Surrogate-model predictions:

the MoP(10-10)/Ba3P4(100) contact, coincidence cell 3 was studied in ML-r2SCAN+rVV10 with HSE06 band edges (remark: this method failed a lab check), where its electron barrier equals 0.5 eV. the Ta4AlC3(0001)/WSe2(0001) contact was studied in ML-r2SCAN+rVV10 with HSE06 band edges (remark: this method failed a lab check), where its electron barrier equals 0.5 eV. the LaCd(100)/BaS(100) contact was studied in ML-r2SCAN+rVV10 with HSE06 band edges (remark: this method failed a lab check), where its electron barrier equals 0.1 eV. Within ML-r2SCAN+rVV10 with HSE06 band edges, the Bi(01-12)/SrCdF4(101) (I41/a) contact (remark: this method failed a lab check) is found to have an electron barrier of 1.9 eV. Cmce Ga(111) on Cm B4C(010) was studied in ML-r2SCAN+rVV10 with HSE06 band edges (remark: this method failed a lab check), where its electron barrier equals 2.1 eV. the Mo3Ga(110)/BaGeF6(01-12) contact was studied in ML-r2SCAN+rVV10 with HSE06 band edges (remark: this method failed a lab check), where its electron barrier equals 1.4 eV. Within ML-r2SCAN+rVV10 with HSE06 band edges, the Hf2Si(101)/AlP(110) contact (remark: this method failed a lab check) is found to have an electron barrier of 0.7 eV. Within ML-r2SCAN+rVV10 with HSE06 band edges, the TiN(100)/GaTe(20-1) contact (remark: this method failed a lab check) is found to have an electron barrier of 0.2 eV.